Formula; Symmetry; System; Functional; Remark; Result
KGdBeF6; P2_1/m, monoclinic; -; ML-r²SCAN; -; predicted VBM–CBM gap 6.37 eV
C9H19BN4O5; Cc, monoclinic; -; ML-r2SCAN+rVV10; -; average electron effective mass 8.5 m_e
WN on amorphous SiO2; -; -; ML-r²SCAN; "a learned potential made the glass; this method failed a lab check"; effective metal work function 4.24 eV
Ni3Sb2Se2; C2/m, monoclinic; V_Ni[0] center, μ_Ni at the Ni-rich limit; ML-r²SCAN; -; E_form 0.56 eV
CuAl; P213; (110) surface; ML-r²SCAN; -; surface energy per unit area 1.20 J/m^2
InGa2Te3; C2/m, monoclinic; -; ML-r²SCAN; without LO-TO splitting; maximum zone-center phonon frequency (no LO-TO splitting) 266 cm-1
ZnGa2O4(111) [Fd-3m]/CaSnO3(010) [Pnma] interface; -; -; ML-r2SCAN+rVV10; this method failed a lab check; work of separation per unit area 2.37 J/m^2
BiGeTe2; P-3m1, trigonal; -; ML-r2SCAN+rVV10; -; predicted VBM–CBM gap 0.00 eV
VSb2 on a SiGe(110) substrate; -; -; ML-r²SCAN; -; specific interface energy γi 0.90 J/m^2
TiPdLi(100) surface; C2/c, monoclinic; -; ML-r²SCAN; -; surface energy per unit area 1.17 J/m^2
AuScGeS3; Cmcm; F on S's site, in the growth that favours it most; ML-r2SCAN+rVV10 with HSE06 band edges; further charges may be stable; defect formation enthalpy with the Fermi energy at midgap 1.25 eV
Tl3BiPu2Se6; C2/m, monoclinic; -; ML-r2SCAN+rVV10; -; predicted VBM–CBM gap 0.73 eV
ordered Ba2CeZn0.5Hg0.5S5; P-1, triclinic; -; ML-r2SCAN+rVV10; -; average electron effective mass 35 m_e
SrCa2Pd8Pt; R-3m, rhombohedral; -; ML-r²SCAN; -; ΔEf -0.58 eV per atom
Ge0.90625Si0.09375/AlAs heterojunction, coherently strained to (001)-oriented In0.4375Ga0.5625As; -; -; ML-HSE06 + SOC; this method failed a lab check; Ev(Si0.09375Ge0.90625) - Ev(AlAs) 1.12 eV
amorphous S67Ti16Bi12Al5 oxide; -; -; ML-r²SCAN; a learned potential made the glass; static dielectric constant 10.2
amorphous B oxynitride with 34% N; -; -; ML-r²SCAN; a learned potential made the glass; static dielectric constant 4.22
MgS2O6F2 (magnesium fluorosulfate); P-3, trigonal; -; ML-r2SCAN+rVV10; -; average electron effective mass 0.63 m_e
SrSnO3/KSb0.25Ta0.75O3 heterojunction, coherently strained to (001)-oriented PbTiO3; -; -; an ML model of a dielectric-dependent hybrid + SOC; this method failed a lab check; Ec(KTa0.75Sb0.25O3) - Ec(SrSnO3) -0.26 eV
Sr2LaAl3Sn2O12; I4_1/acd, tetragonal; -; ML-r2SCAN+rVV10; -; ΔEf -3.06 eV per atom
LiTa2Br6; P-31m, trigonal; -; ML-r2SCAN+rVV10; -; predicted VBM–CBM gap 0.27 eV
Ni3In2Bi5; P2/m; -; ML-r2SCAN+rVV10; -; bulk modulus K 64 GPa
Sr5Pt2Bi5; P4/mmm, tetragonal; -; ML-r2SCAN+rVV10; -; ΔEf -0.85 eV per atom
ordered MgTe0.6S0.4; I-4m2, tetragonal; Mg–Te antisite pair, charge: 0; ML-r²SCAN; -; site-exchange energy for two neighboring atoms 6.17 eV